{"formula": "amorphous Al0.34Si0.24Sc0.22Y0.2Ox", "xc": "an ML model of a learned potential", "specific mass [g/cm3]": 3.48}
{"formula": "amorphous Te0.49Al0.22Sc0.19Ti0.1Ox", "xc": "an ML model of a learned potential", "specific mass [g/cm3]": 4.19}
{"formula": "amorphous SiScOx (Si:Sc = 83:17)", "xc": "an ML model of a learned potential", "specific mass [g/cm3]": 2.35}
{"formula": "amorphous silicon strontium oxynitride (Si0.64Sr0.36O1.036N0.403)", "xc": "an ML model of a learned potential", "specific mass [g/cm3]": 3.38}
{"formula": "amorphous silicon scandium oxynitride (Si0.95Sc0.05O1.05N0.617)", "xc": "an ML model of a learned potential", "specific mass [g/cm3]": 2.65}
{"formula": "amorphous yttrium silicon oxynitride (Y0.53Si0.47O0.922N0.542)", "xc": "an ML model of a learned potential", "specific mass [g/cm3]": 4.23}
{"formula": "amorphous SiYOx (Si:Y = 95:5)", "xc": "an ML model of a learned potential", "specific mass [g/cm3]": 2.30}
{"formula": "amorphous silicon aluminum titanium oxynitride (Si0.64Al0.27Ti0.09O1.093N0.514)", "xc": "an ML model of a learned potential", "specific mass [g/cm3]": 2.74}
{"formula": "amorphous Si–Te–S (19 at.% Si, 6 at.% Te and 75 at.% S)", "xc": "an ML model of a learned potential", "specific mass [g/cm3]": 2.06}
{"formula": "amorphous As31Ge20Se33Te16", "xc": "an ML model of a learned potential", "specific mass [g/cm3]": 4.56}
{"formula": "amorphous Ge–Se–S (37 at.% Ge, 16 at.% Se and 47 at.% S)", "xc": "an ML model of a learned potential", "specific mass [g/cm3]": 3.20}
{"formula": "amorphous Ga56S10Se22Te12", "xc": "an ML model of a learned potential", "specific mass [g/cm3]": 4.65}
{"formula": "amorphous Mg0.46La0.28Si0.26Ox", "xc": "an ML model of a learned potential", "specific mass [g/cm3]": 4.14}
{"formula": "amorphous Sr44Al41Er15 oxide", "xc": "an ML model of a learned potential", "specific mass [g/cm3]": 4.21}
{"formula": "amorphous As17Ge5Se78", "xc": "an ML model of a learned potential", "specific mass [g/cm3]": 4.13}
{"formula": "amorphous Si0.5Al0.4La0.1Ox", "xc": "an ML model of a learned potential", "specific mass [g/cm3]": 2.88}